Estimates, from a fitted model

Columns: ML-estimated band gap [electronvolts]; ML-estimated Vickers hardness H_V [GPa]
EuCu₂GeSe₃.₉₅S₀.₀₅, 1.87, 2.40
InCu₆TaS₈, 1.80, 2.62
Sr₂NiMo₀.₉W₀.₁O₆, 2.16, 8.1
Bi1.76As0.24S3, 1.26, 1.08
GaSb₀.₉₇N₀.₀₃, 0.57, 4.37
PdCuSF, 1.27, 2.23
CaZn₀.₉₄Pt₀.₀₆SeF, 2.55, 2.84
Ta₀.₀₃Nb₀.₉₇Cu₃Se₄, 2.21, 2.77
Er₂Ag₂GeSe₆, 1.64, 2.52
Na₄PbRuO₆, 1.12, 3.94
TlBi₀.₉₈Sb₀.₀₂SeS, 0.22, 0.65
Rb4In4Ag9Se12, 1.65, 1.05
PrV₂CrO₈, 2.04, 6.8
Sr₃As₂O₈, 5.33, 3.96
Na₂TaB₃O₈, 4.39, 5.9
CrSe₂, 0.60, 2.88